Properties predicted by machine learning for known or invented materials (not simulated directly).

When orthorhombic Cs2LiAl3Cl12 [Pbcm, orthorhombic] is calculated with ML-r2SCAN + spin-orbit coupling, the spin-splitting coefficient αVB is 0.0000 eV Å.